## Cs3KTe2O8 [P-3m1]
ML-r2SCAN results
electron effective mass in the ab plane: 0.56 m_0